Approximate values from a learned model for materials that may not exist (not first-principles results):

With ML-r²SCAN shifted to the HSE06 gap, we obtain for LuO4Ta [P21/c, no. 14] a refractive index at 589 nm of 2.15.
With ML-r²SCAN shifted to the HSE06 gap + spin-orbit coupling, we obtain for Ba4BiNbO16Sr8 [Cmc21, no. 36] a refractive index at 589 nm of 2.03.